Estimates for ideal, clean interfaces

Within ML-r2SCAN+rVV10, Pt(001) on N-ended Ti3AlN(111) (remark: this method has passed no lab check, and failed one on pairs that react) is found to have a work of separation of 4.73 J/m². Within ML-r2SCAN+rVV10, the Pm-3m LuMg(110)/R-3m HgIn(01-12) interface is found to have a work of separation of 2.07 J/m².